Learned estimates of DFT results for materials that may not exist.

R-3m Sb(0001) on P63/mmc Sc2O2S(0001) / ML-r2SCAN+rVV10 (remark: this method failed a lab check) / work of separation 0.31 J/m²
Fm-3m CeO2(110) on P63/mmc Mg(0001) / ML-r2SCAN+rVV10 (remark: this method failed a lab check) / work of separation 1.91 J/m²
hexagonal C(0001)/orthorhombic SrSi₆N₈(100) interface / ML-r2SCAN+rVV10 (remark: this method failed a lab check) / work of separation 0.24 J/m²
cubic NbC(100)/cubic CeO₂(110) interface / ML-r2SCAN+rVV10 (remark: this method failed a lab check) / work of separation 1.57 J/m²
cubic SrHg(100)/cubic RuGe(100) interface / ML-r2SCAN+rVV10 (remark: this method failed a lab check) / work of separation 2.24 J/m²
monoclinic Ni₅Ge₃(001)/hexagonal Nb₄AlC₃(0001) interface / ML-r2SCAN+rVV10 (remark: this method failed a lab check) / work of separation 4.33 J/m²
orthorhombic Nb₂B₃(010)/cubic SiC₂N₄(100) interface / ML-r2SCAN+rVV10 (remark: this method failed a lab check) / work of separation 2.19 J/m²
cubic SrF₂(110)/cubic SrO(100) interface / ML-r2SCAN+rVV10 (remark: this method failed a lab check) / work of separation 0.71 J/m²
P63/mmc Ho(10-10) on P-3m1 Rb2PtC2(10-10) / ML-r2SCAN+rVV10 (remark: this method failed a lab check) / work of separation 0.60 J/m²
cubic SrPd₂(100)/orthorhombic SrBi₂Ta₂O₉(110) interface / ML-r2SCAN+rVV10 (remark: this method failed a lab check) / work of separation 1.95 J/m²
I41md TaP(101) on Pm-3m Ca3SnO(100) / ML-r2SCAN+rVV10 (remark: this method failed a lab check) / work of separation 1.84 J/m²
cubic Cs₂PbCl₆(111)/cubic Na₂Se(110) interface, coincidence cell 2 / ML-r2SCAN+rVV10 (remark: this method failed a lab check) / work of separation 0.50 J/m²
trigonal ZrSe₂(0001)/orthorhombic TaIrTe₄(001) interface / ML-r2SCAN+rVV10 (remark: this method failed a lab check) / work of separation 0.28 J/m²
tetragonal ZnGa₂S₄(100)/orthorhombic MoO₃(100) interface / ML-r2SCAN+rVV10 (remark: this method failed a lab check) / work of separation 0.12 J/m²
tetragonal V₃B₂(110)/tetragonal ZrO₂(100) interface / ML-r2SCAN+rVV10 (remark: this method failed a lab check) / work of separation 2.44 J/m²
Ama2 Sr2GeSe4(100) on P63mc InN(10-10) / ML-r2SCAN+rVV10 (remark: this method failed a lab check) / work of separation 0.89 J/m²